Within ML-DFT-r2SCAN, monoclinic ordered BeTe0.6S0.4 (Cc) is found to have a bulk modulus of 69 GPa. ZnZr2F11 (C2/c) was studied in ML-DFT-r2SCAN, where its estimated band gap equals 0.2 eV. cubic La-Bi compound La4Bi3 (1 1 0) (I-43d) was studied in ML-DFT-r2SCAN, where its r²SCAN ΔE_ads(H) equals -1.0 eV. Within ML-DFT-r2SCAN, a (2 1 1) slab of cubic thorium germanide (Th3Ge) (Pm-3n) is found to have an electron work function of 3.2 eV. Within ML-DFT-r2SCAN, orthorhombic barium scandium aluminum oxide (BaScAlO4) (P212121) (evaluated at temperature T = 300 K) is found to have a κL (isotopically pure) of 2.1 W m⁻¹ K⁻¹. Within ML-DFT-r2SCAN, monoclinic ordered TlIn0.75Al0.25S2 (Cc) is found to have a bulk modulus of 25 GPa. A (1 0 0) slab of triclinic silver indium hafnium sulfide (AgInHfS3) (P1) (from the bulk band edges) was studied in ML-r2SCAN+rVV10, where its ionization potential (IP) equals 4.9 eV. Within ML-DFT-r2SCAN, monoclinic RbCa2Mo2ReO12 (1 0 -1) (C2/c) is found to have a surface energy σ of 0.4 J m⁻². Within ML-r2SCAN+rVV10, a (1 0 -1) slab of monoclinic thallium zirconium selenide (Tl2ZrSe3) (P21/m) (from the bulk band edges) is found to have an ionization potential (IP) of 4.4 eV. orthorhombic Ba3CaZr3Sc2Te13 (Pnma) was studied in ML-DFT-r2SCAN, where its estimated band gap equals 0.6 eV. Si-H-C-O glass (17 at.% H, 15 at.% C and 11 at.% O, balance Si, density 1.679 g/cm³) was studied in ML-r2SCAN+rVV10 (remark: a learned potential made the glass), where its formation energy per atom (E_form) equals -0.2 eV per atom. Within ML-r2SCAN+rVV10, a P63/mmc MoTe2(0001)/Pnnm RuSb2(010) junction, lattice match 3 (remark: this method failed a lab check) is found to have a work of separation of 0.3 J m⁻². The (11-20) surface of NiAl10O16 (R3m) (from the bulk band edges) was studied in ML-DFT-r2SCAN, where its ionization potential (IP) equals 6.3 eV. Within ML-r2SCAN with HSE06's shift, AlSiSrON glass (21.1 at.% Al, 13.7 at.% Si, 6.6 at.% Sr, 44.5 at.% O and 14.1 at.% N) (remark: a learned potential made the glass; this method failed a lab check) is found to have an estimated Eg (Tauc) of 5.1 eV. Mg migration by the interstitial mechanism in MgCa7O8 (P3m1) (charge: 2, path: the easiest) was studied in ML-HSE06 on a learned potential's paths, where its diffusion energy barrier equals 1.2 eV. Within ML-DFT-r2SCAN, orthorhombic CsRbSmYS4 (Pmma) (evaluated at temperature T = 300 K) is found to have a κL (isotopically pure) of 2.6 W m⁻¹ K⁻¹. Within an ML model of a dielectric-dependent hybrid+SOC, β-Al0.75Ga1.25O3/β-AlIn0.5Ga0.5O3 on β-Al0.25Ga1.75O3(010) (remark: this method failed a lab check) is found to have a CBM of β-AlIn0.5Ga0.5O3 relative to β-Al0.75Ga1.25O3 of -0.8 eV. Pnma SrZnO2(001) on Pnma SrY2O4(100), fit 2 was studied in ML-r2SCAN+rVV10 with HSE06 band edges, where its VBM of SrZnO2 relative to SrY2O4 equals 0.0 eV. Within ML-r2SCAN+rVV10 with HSE06 band edges, a Cmcm TiSi2(001) contact on R-3m NaLuS2(10-14) (remark: this method failed a lab check) is found to have an electron injection barrier of 1.1 eV. Within ML-PBE0, vanadium substituting for Hf in monoclinic hafnium oxide (HfO2) (P21/c) (remark: further charges may be stable) is found to have an E(1+/0) - E_VBM of 1.6 eV. Within ML-DFT-r2SCAN, tetragonal scandium manganese cobalt boride (ScMnCoB2) (I-4m2) is found to have a heat of formation of -0.5 eV per atom. GaSb0.6875As0.3125/In0.3125Al0.6875As0.125P0.875, (001) orientation, at the in-plane lattice constant of In0.75Al0.25P was studied in ML-HSE06+SOC (remark: this method failed a lab check), where its CBM of In0.3125Al0.6875As0.125P0.875 relative to GaAs0.3125Sb0.6875 equals -0.2 eV. monoclinic ordered Sn0.75Ge0.25Se (Pm) was studied in ML-DFT-HSE06, where its high-frequency dielectric constant ε∞ equals 14. In0.0625Ga0.9375As0.1875Sb0.8125/Ga0.9375Al0.0625Sb, (001) orientation, at the in-plane lattice constant of In0.75Al0.25As was studied in ML-HSE06+SOC (remark: this method failed a lab check), where its VBM of In0.0625Ga0.9375As0.1875Sb0.8125 relative to Al0.0625Ga0.9375Sb equals -0.1 eV. Si-As-Se glass (32 at.% As and 27 at.% Se, balance Si) was studied in ML-r2SCAN with HSE06's shift (remark: a learned potential made the glass; this method failed a lab check), where its estimated Eg (Tauc) equals 1.6 eV. Within ML-DFT-r2SCAN, the (010) surface of RbHg2InS4 (Cm) is found to have an ionization potential (IP) of 5.7 eV. Within ML-DFT-HSE06, rhombohedral potassium calcium chromium fluoride (K4CaCr3F12) (R-3) is found to have an estimated band gap of 3.7 eV. orthorhombic barium lanthanum oxide (BaLaO4) (P212121) was studied in ML-r2SCAN+U, where its me* equals 10 m_0. A (1 0 0) slab of monoclinic titanium lanthanum oxide (TiLa2O5) (C2/c) (from the bulk band edges) was studied in ML-DFT-HSE06, where its ionization potential (IP) equals 5.9 eV. the interface between Nb3Pt and H-terminated diamond(111) was studied in ML-DFT-r2SCAN, where its interfacial energy equals 1.4 J m⁻². Within ML-r2SCAN with HSE06 band edges, Sm_Li in rhombohedral lithium niobium oxide (LiNbO3) (R-3) (optimal growth conditions for forming the defect) (remark: further charges may be stable) is found to have a defect formation energy E^f for a mid-gap Fermi level of -1.4 eV. Within ML-DFT-r2SCAN, the interface between YIn3 and In2AsP(110) is found to have an interfacial energy of 0.2 J m⁻².